{"formula": "monoclinic Ag₂CdSnSe₂Te₂", "sg": "Cm", "xc": "ML-r2SCAN+rVV10", "vibrational free energy at 298 K [meV atom⁻¹]": -68}